Q: What does ML-r2SCAN with HSE06 band edges give for HfRu on top of Si(100), with interfacial Cl (remark: this method failed a lab check)?
A: The n-type Schottky barrier is 0.4 eV.

Task: estimate the ML-r2SCAN with HSE06 band edges result for YCu2 on diamond(111) (remark: this method failed a lab check).
Answer: n-type Schottky barrier 4.1 eV

Task: estimate the ML-r2SCAN with HSE06 band edges result for V3B2 on top of 4H-SiC(000-1) (remark: this method failed a lab check).
Answer: n-type Schottky barrier 1.4 eV

Task: estimate the ML-r2SCAN with HSE06 band edges result for RhGa on top of diamond(100) (remark: this method failed a lab check).
Answer: n-type Schottky barrier 4.6 eV

Q: What does ML-r2SCAN with HSE06 band edges give for TiOs on top of AlN(0001) (remark: this method failed a lab check)?
A: The n-type Schottky barrier is 2.3 eV.

Q: What does ML-r2SCAN with HSE06 band edges give for NbIr3 on top of H-terminated diamond(110) (remark: this method failed a lab check)?
A: The n-type Schottky barrier is 4.8 eV.

Task: estimate the ML-r2SCAN with HSE06 band edges result for Sc5Si3 on top of O-terminated diamond(110) (remark: this method failed a lab check).
Answer: n-type Schottky barrier 3.2 eV

Q: What does ML-r2SCAN with HSE06 band edges give for ZrGa2 on top of Ga2AsP(001) (remark: this method failed a lab check)?
A: The n-type Schottky barrier is 0.9 eV.

Task: estimate the ML-r2SCAN with HSE06 band edges result for ZrZn on top of H-terminated diamond(100) (remark: this method failed a lab check).
Answer: n-type Schottky barrier 4.8 eV

Task: estimate the ML-r2SCAN with HSE06 band edges result for NbCr2 on top of 6H-SiC(000-1) (remark: this method failed a lab check).
Answer: n-type Schottky barrier 1.3 eV

Q: What does ML-r2SCAN with HSE06 band edges give for Ag3Sn on c-BN(110) (remark: this method failed a lab check)?
A: The n-type Schottky barrier is 2.1 eV.

Task: estimate the ML-r2SCAN with HSE06 band edges result for NbIr on Si(111) (remark: this method failed a lab check).
Answer: n-type Schottky barrier 0.5 eV

Q: What does ML-r2SCAN with HSE06 band edges give for PdCu on top of Si(111), with interfacial Sr (remark: this method failed a lab check)?
A: The n-type Schottky barrier is 0.5 eV.

Task: estimate the ML-r2SCAN with HSE06 band edges result for PtIn2 on top of ZnO(10-10) (remark: this method failed a lab check).
Answer: n-type Schottky barrier 0.1 eV

Task: estimate the ML-r2SCAN with HSE06 band edges result for Pd3B on top of InGaP2(001) (remark: this method failed a lab check).
Answer: n-type Schottky barrier 0.9 eV

Q: What does ML-r2SCAN with HSE06 band edges give for PdSn on top of BP(110) (remark: this method failed a lab check)?
A: The n-type Schottky barrier is 1.3 eV.

Task: estimate the ML-r2SCAN with HSE06 band edges result for Zr2Ga on top of AlN(0001) (remark: this method failed a lab check).
Answer: n-type Schottky barrier 2.5 eV

Q: What does ML-r2SCAN with HSE06 band edges give for YSi on top of CdSe(0001) (remark: this method failed a lab check)?
A: The n-type Schottky barrier is -0.5 eV.

Task: estimate the ML-r2SCAN with HSE06 band edges result for VPd2 on top of β-Ga2O3(-201) (remark: this method failed a lab check).
Answer: n-type Schottky barrier 0.1 eV

Q: What does ML-r2SCAN with HSE06 band edges give for W5Si3 on top of O-terminated diamond(110) (remark: this method failed a lab check)?
A: The n-type Schottky barrier is 3.2 eV.

Task: estimate the ML-r2SCAN with HSE06 band edges result for Ir2P on top of Ga2AsSb(110) (remark: this method failed a lab check).
Answer: n-type Schottky barrier 0.1 eV

Task: estimate the ML-r2SCAN with HSE06 band edges result for Zr3Cu4Si2 on top of Ge(110) (remark: this method failed a lab check).
Answer: n-type Schottky barrier 0.5 eV

Task: estimate the ML-r2SCAN with HSE06 band edges result for TiIr on top of 6H-SiC(0001) (remark: this method failed a lab check).
Answer: n-type Schottky barrier 1.0 eV

Q: What does ML-r2SCAN with HSE06 band edges give for Hf5Si3 on top of In2AsP(001) (remark: this method failed a lab check)?
A: The n-type Schottky barrier is 0.0 eV.

Task: estimate the ML-r2SCAN with HSE06 band edges result for CoGa on top of β-Ga2O3(100) (remark: this method failed a lab check).
Answer: n-type Schottky barrier 0.4 eV

Task: estimate the ML-r2SCAN with HSE06 band edges result for Ti2Pd3 on diamond(001) (remark: this method failed a lab check).
Answer: n-type Schottky barrier 3.9 eV

Q: What does ML-r2SCAN with HSE06 band edges give for CrB on Si(110) (remark: this method failed a lab check)?
A: The n-type Schottky barrier is 0.5 eV.

Task: estimate the ML-r2SCAN with HSE06 band edges result for HfRh3 on top of H-terminated diamond(110) (remark: this method failed a lab check).
Answer: n-type Schottky barrier 4.8 eV

Task: estimate the ML-r2SCAN with HSE06 band edges result for LaPd3 on top of c-BN(110) (remark: this method failed a lab check).
Answer: n-type Schottky barrier 2.2 eV

Task: estimate the ML-r2SCAN with HSE06 band edges result for Ti2Pd on top of Si(111), with interfacial S (remark: this method failed a lab check).
Answer: n-type Schottky barrier 0.4 eV

Task: estimate the ML-r2SCAN with HSE06 band edges result for ErBi on top of Si(110), with interfacial B (remark: this method failed a lab check; 4f levels left out).
Answer: n-type Schottky barrier 0.6 eV

Q: What does ML-r2SCAN with HSE06 band edges give for PtPb4 on top of InAlP2(001) (remark: this method failed a lab check)?
A: The n-type Schottky barrier is 1.3 eV.